A fitted model's guesses for possibly hypothetical materials (not simulated directly)

Y5CuSn2 (Pbam, no. 55) | ML-r2SCAN | vl: 4.4 km/s
MgNb2Ni9 (P63/mmc) | ML-r2SCAN | vl: 6.2 km/s
As3Tm4Au (Pmmm, no. 47) | ML-r2SCAN | vl: 3.9 km/s
Y6Sn2SbSe3 (C2/m, no. 12) | ML-r²SCAN+rVV10 | vl: 4.6 km/s